Compound	Symmetry	Theory	Predicted energy band gap [eV]
Pd3Au2Al4	Pmn21	ML-r2SCAN	0.00
K2LiCdF6	No. 225	ML-r2SCAN	0.00
BaAg2MgCl6	No. 14	ML-r2SCAN	3.34
Mg5NiAl8Si6C15	No. 2	ML-LDA	0.46
CsGaGe2F8	No. 3	ML-r²SCAN+rVV10	4.71
Ag2NbSbO6	No. 148	ML-r²SCAN+rVV10	2.11
YZn5	P6/mmm	ML-r2SCAN	0.00
Ca9B4As3P7	No. 26	ML-r2SCAN	0.68
BaCoIr2Si2	No. 99	ML-r²SCAN+rVV10	0.00
ordered LaNi2Sn0.5Si1.5	No. 115	ML-r2SCAN	0.00
PbBi4Si5O18	No. 6	ML-r²SCANh	3.24
ZrCuAg2	No. 72	ML-r2SCAN	0.00